Surrogate-model predictions

We ran ML-estimated r2SCAN+rVV10 on Tl(0001) on N-ended Ta2N(11−21) (ε-Fe2N structure) (remark: this method has passed no lab check, and failed one on pairs that react) and found that its work of separation is 0.9 J/m².
When the hexagonal ScB2(10-11)/orthorhombic ScGe(111) interface is calculated with ML-estimated r2SCAN+rVV10, the work of separation is 2.64 J/m².
We ran ML-estimated r2SCAN+rVV10 on a Cr(110)/Hf-terminated orthorhombic perovskite-type SrHfO3(101) stack (remark: this method failed a lab check: a work of adhesion's change between two substrates) and found that its work of separation is 1.93 J/m².
We ran ML-estimated r2SCAN+rVV10 on P4/mmm PdHg(110) on P42/mnm FeGa3(111) (remark: this method failed a lab check: work of separation) and found that its work of separation is 2.23 J/m².
We ran ML-estimated r2SCAN+rVV10 on Pnma SrGd2O4(100) on P-3m1 La2O2S(0001) and found that its work of separation is 0.71 J/m².
When the tetragonal Ni3P(100)/monoclinic Sc2Si2O7(010) interface is calculated with ML-estimated r2SCAN+rVV10 (remark: this method failed a lab check: work of separation), the work of separation is 1.17 J/m².
When Pnma TiSi(001) on I-42d CuGaS2(101) is calculated with ML-estimated r2SCAN+rVV10 (remark: this method failed a lab check: work of separation), the work of separation is 1.28 J/m².
When the tetragonal Ni2B(101)/cubic BaSe(100) interface is calculated with ML-estimated r2SCAN+rVV10 (remark: this method failed a lab check: work of separation), the work of separation is 1.17 J/m².
When Fm-3m Yb(100) on I4/mmm TiGa3(112) is calculated with ML-estimated r2SCAN+rVV10, the work of separation is 2.14 J/m².
When R3m NiS(02-21) on Cmcm TiSi2(010) is calculated with ML-estimated r2SCAN+rVV10, the work of separation is 3.12 J/m².
When P63/mmc Dy(10-11) on I41/amd ThSiO4(100) is calculated with ML-estimated r2SCAN+rVV10 (remark: this method failed a lab check: work of separation), the work of separation is 1.86 J/m².
We ran ML-estimated r2SCAN+rVV10 on the cubic V(100)/cubic K3OI(100) interface (remark: this method failed a lab check: work of separation) and found that its work of separation is 1.62 J/m².